Neural-network predictions for materials that may not exist.

Calculations on Ti19As2S36 (P-3m1) with ML-DFT (r2SCAN) yield a modulus of rigidity of 27 GPa. Calculations on the (10$\bar{1}$0) surface plane of SrNiO$_{2}$ (strontium nickel oxide) (P3$_{1}$21, #152) with ML-DFT (r2SCAN) yield a surface energy per unit area of 1.0 J m⁻².